Estimates from a network trained on simulations (not simulated directly)

At the ML-r2SCAN meta-GGA level, Sr2Hg3Bi7O14 (C2/m, No. 12) shows a cohesive energy of 3.64 eV/atom.

At the ML-r2SCAN meta-GGA level, Ba4Ag3Al2 (P-3m1, No. 164) shows a cohesive energy of 2.87 eV/atom.

According to ML-r2SCAN+rVV10, C14H15ClAs2O2S (P-1, No. 2) has a cohesive energy of 4.67 eV/atom.

At the ML-r2SCAN meta-GGA level, Hf3Ni8HF8 (P2) shows a cohesive energy of 5.12 eV/atom.

At the ML-r2SCAN meta-GGA level, CaRuAlSn (F-43m) shows a cohesive energy of 4.08 eV/atom.

According to ML-r2SCAN+rVV10, Y2Zr6P9 (P-31m, No. 162) has a cohesive energy of 6.03 eV/atom.

According to ML-r2SCAN meta-GGA, Ba3Pd4In7 (C2/m, No. 12) has a cohesive energy of 3.41 eV/atom.

According to ML-r2SCAN+rVV10, Mg2Ni2Te6PdAuSe6 (C2/m, No. 12) has a cohesive energy of 3.33 eV/atom.

According to ML-r2SCAN+rVV10, NaInCl3 (R3) has a cohesive energy of 3.13 eV/atom.

At the ML-r2SCAN meta-GGA level, MgCaRu2Ge2 (P4mm) shows a cohesive energy of 4.50 eV/atom.

At the ML-r2SCAN meta-GGA level, ScNi2Sn5IF2 (I4/mcm, No. 140) shows a cohesive energy of 3.91 eV/atom.

According to ML-r2SCAN meta-GGA, CaNiGe2 (Pnma, No. 62) has a cohesive energy of 4.11 eV/atom.

At the ML-r2SCAN meta-GGA level, Nb5GaSb2 (I4/mcm) shows a cohesive energy of 5.44 eV/atom.

At the ML-r2SCAN meta-GGA level, La8IrAu2C (P-1, No. 2) shows a cohesive energy of 4.91 eV/atom.

According to ML-r2SCAN+rVV10, K3Sr2PaSe6 (C2/m, No. 12) has a cohesive energy of 4.39 eV/atom.

At the ML-r2SCAN meta-GGA level, AgGaCo4Se8 (P21) shows a cohesive energy of 3.55 eV/atom.

At the ML-r2SCAN+rVV10 level, Ca2Au2Bi (P4/mbm, No. 127) shows a cohesive energy of 3.73 eV/atom.

At the ML-r2SCAN meta-GGA level, Zn8Ga15ZrO32 (R-3m, No. 166) shows a cohesive energy of 4.73 eV/atom.

At the ML-r2SCAN meta-GGA level, PaBe2IO6 (Ama2, No. 40) shows a cohesive energy of 5.79 eV/atom.

According to ML-r2SCAN meta-GGA, Mg2CoB6 (Pbam, No. 55) has a cohesive energy of 5.24 eV/atom.

According to ML-r2SCAN meta-GGA, Cu2W2RhS6 (C2/m) has a cohesive energy of 4.83 eV/atom.

At the ML-r2SCAN meta-GGA level, Ti2CoMo (Cm, No. 8) shows a cohesive energy of 5.11 eV/atom.

According to ML-r2SCAN meta-GGA, Hf18Sb6OsN3O15 (Immm, No. 71) has a cohesive energy of 6.91 eV/atom.

At the ML-r2SCAN+rVV10 level, RbCaYCl6 (P-31c, No. 163) shows a cohesive energy of 4.36 eV/atom.